ML-r²SCAN with HSE06 band edges predicts that a B antisite on the Sr site in monoclinic Sr3B2As4 (C2/c) (under the most favorable growth conditions for the defect) (remark: further charges may be stable) has a formation energy (charge +1, Fermi level at VBM) of 2.9 eV.
ML-r²SCAN with HSE06 band edges predicts that Cl on the O site in triclinic GaAl3O6 (P-1) (under the most favorable growth conditions for the defect) (remark: further charges may be stable) has a formation energy (charge +1, Fermi level at VBM) of -1.2 eV.
ML-r²SCAN with HSE06 band edges predicts that a F-site vacancy in cubic CaSnF6 (Fm-3m) (under the most favorable growth conditions for the defect) (remark: further charges may be stable) has a formation energy (charge +1, Fermi level at VBM) of -3.4 eV.
ML-r²SCAN with HSE06 band edges gives the H interstitial in orthorhombic ZrO2 (zirconia) (Pbca) (under the most favorable growth conditions for the defect) (remark: further charges may be stable) a formation energy (charge +1, Fermi level at VBM) of -2.0 eV.
ML-r²SCAN+rVV10 with HSE06 band edges predicts that Cl on the O site in rhombohedral Ge2OSe (R3m) (under the most favorable growth conditions for the defect) (remark: further charges may be stable) has a formation energy (charge +1, Fermi level at VBM) of 0.9 eV.
ML-r²SCAN with HSE06 band edges gives Li on the Sr site in orthorhombic Sr3SeS2 (Immm) (under the most favorable growth conditions for the defect) (remark: further charges may be stable) a formation energy (charge +1, Fermi level at VBM) of 1.6 eV.
ML-r²SCAN with HSE06 band edges predicts that Ga vacancy in AlGaP2 (I-42d) (in the growth that favours it most) (remark: further charges may be stable) has a formation energy (charge +1, Fermi level at VBM) of 2.6 eV.
ML-r²SCAN+rVV10 with HSE06 band edges predicts that interstitial S in cubic Er2CaS4 (Fd-3m) (under the most favorable growth conditions for the defect) (remark: further charges may be stable) has a formation energy (charge +1, Fermi level at VBM) of 0.5 eV.
ML-r²SCAN with HSE06 band edges gives Li on the Hg site in tetragonal MgHgSi2P4 (I-4) (under the most favorable growth conditions for the defect) (remark: further charges may be stable) a formation energy (charge +1, Fermi level at VBM) of 1.5 eV.
ML-r²SCAN+rVV10 with HSE06 band edges predicts that Zr on the Pr site in cubic NaPrTe2 (Fd-3m) (under the most favorable growth conditions for the defect) (remark: further charges may be stable) has a formation energy (charge +1, Fermi level at VBM) of -0.9 eV.
ML-r²SCAN+rVV10 with HSE06 band edges gives Tb on the Bi site in monoclinic Ag2Bi2TeSe3 (C2) (under the most favorable growth conditions for the defect) (remark: further charges may be stable) a formation energy (charge +1, Fermi level at VBM) of 0.8 eV.
ML-r²SCAN+rVV10 with HSE06 band edges predicts that W on the Sb site in monoclinic Ag3SbSe2S2 (C2) (under the most favorable growth conditions for the defect) (remark: further charges may be stable) has a formation energy (charge +1, Fermi level at VBM) of 0.6 eV.
ML-r²SCAN+rVV10 with HSE06 band edges gives Nb on the Mn site in cubic MnSc2Se4 (Fd-3m) (under the most favorable growth conditions for the defect) (remark: further charges may be stable) a formation energy (charge +1, Fermi level at VBM) of 0.2 eV.
ML-r²SCAN with HSE06 band edges predicts that La on the Pb site in tetragonal BaPbO3 (barium metaplumbate) (I4/mcm) (under the most favorable growth conditions for the defect) (remark: further charges may be stable) has a formation energy (charge +1, Fermi level at VBM) of 1.4 eV.
ML-r²SCAN with HSE06 band edges gives As vacancy in SrCd2(AsO4)2 (P21/c) (in the growth that favours it most) (remark: further charges may be stable) a formation energy (charge +1, Fermi level at VBM) of 4.0 eV.
ML-r²SCAN+rVV10 with HSE06 band edges predicts that Zn on the Ga site in rhombohedral MgGa2Se2S2 (R-3m) (under the most favorable growth conditions for the defect) (remark: further charges may be stable) has a formation energy (charge +1, Fermi level at VBM) of 0.6 eV.
ML-r²SCAN with HSE06 band edges gives a Ga antisite on the Nb site in monoclinic CaNb2ZnGa2O10 (P2/c) (under the most favorable growth conditions for the defect) (remark: further charges may be stable) a formation energy (charge +1, Fermi level at VBM) of 2.1 eV.
ML-r²SCAN+rVV10 with HSE06 band edges gives Sn on the Ge site in rhombohedral GeTe (germanium telluride) (R3m) (under the most favorable growth conditions for the defect) (remark: further charges may be stable) a formation energy (charge +1, Fermi level at VBM) of 0.6 eV.
ML-r²SCAN+rVV10 with HSE06 band edges gives an Al-site vacancy in orthorhombic Ba5Al2Ge6 (Pbam) (under the most favorable growth conditions for the defect) (remark: further charges may be stable) a formation energy (charge +1, Fermi level at VBM) of 0.8 eV.
ML-r²SCAN with HSE06 band edges gives Nb vacancy in Mg2ZrTiNb4O16 (I-4m2) (in the growth that favours it most) (remark: further charges may be stable) a formation energy (charge +1, Fermi level at VBM) of 4.8 eV.
ML-r²SCAN with HSE06 band edges predicts that Cl on the S site in orthorhombic Cu2CdSiTe2S2 (Fmm2) (under the most favorable growth conditions for the defect) (remark: further charges may be stable) has a formation energy (charge +1, Fermi level at VBM) of 0.4 eV.
ML-r²SCAN+rVV10 with HSE06 band edges predicts that the Li interstitial in cubic K2Te (potassium telluride) (Fm-3m) (under the most favorable growth conditions for the defect) (remark: further charges may be stable) has a formation energy (charge +1, Fermi level at VBM) of -1.9 eV.
ML-r²SCAN with HSE06 band edges predicts that interstitial F in monoclinic C10H18FNO3 (P21) (under the most favorable growth conditions for the defect) (remark: further charges may be stable) has a formation energy (charge +1, Fermi level at VBM) of 0.6 eV.
ML-r²SCAN+rVV10 with HSE06 band edges predicts that In on the Cd site in tetragonal Hg3CdS4 (I-42m) (under the most favorable growth conditions for the defect) (remark: further charges may be stable) has a formation energy (charge +1, Fermi level at VBM) of -1.0 eV.
ML-r²SCAN+rVV10 with HSE06 band edges predicts that Cl on O's site in CaMoTeO6 (P-1) (in the growth that favours it most) (remark: further charges may be stable) has a formation energy (charge +1, Fermi level at VBM) of -0.7 eV.
ML-r²SCAN with HSE06 band edges gives Pm on the Cd site in rhombohedral CdGa4As4S (R3m) (under the most favorable growth conditions for the defect) (remark: further charges may be stable) a formation energy (charge +1, Fermi level at VBM) of 1.0 eV.
ML-r²SCAN+rVV10 with HSE06 band edges gives Al on the Zn site in tetragonal MgCdZn2Te4 (I-42m) (under the most favorable growth conditions for the defect) (remark: further charges may be stable) a formation energy (charge +1, Fermi level at VBM) of -1.0 eV.
ML-r²SCAN with HSE06 band edges predicts that Mg on Hg's site in Cu2HgSiSe4 (Pmn21) (in the growth that favours it most) (remark: further charges may be stable) has a formation energy (charge +1, Fermi level at VBM) of 0.7 eV.
ML-r²SCAN+rVV10 with HSE06 band edges predicts that Ce on the Mg site in cubic MgCd3Se4 (P-43m) (under the most favorable growth conditions for the defect) (remark: further charges may be stable) has a formation energy (charge +1, Fermi level at VBM) of -0.3 eV.
ML-r²SCAN+rVV10 with HSE06 band edges gives N on the Se site in cubic Ca3MgSc8Se16 (Fd-3m) (under the most favorable growth conditions for the defect) (remark: further charges may be stable) a formation energy (charge +1, Fermi level at VBM) of 2.6 eV.
ML-r²SCAN with HSE06 band edges gives Si vacancy in Ag2MgSiSe2S2 (C2) (in the growth that favours it most) (remark: further charges may be stable) a formation energy (charge +1, Fermi level at VBM) of 2.1 eV.
ML-r²SCAN with HSE06 band edges predicts that Si on the K site in monoclinic KSc3GeO7 (P21) (under the most favorable growth conditions for the defect) (remark: further charges may be stable) has a formation energy (charge +1, Fermi level at VBM) of 0.1 eV.